Surrogate-model predictions

Q: What does ML-estimated r2SCAN+rVV10 give for Nb2Se9(001)/UO3(100)?
A: The interface separation energy is 0.4 J m⁻².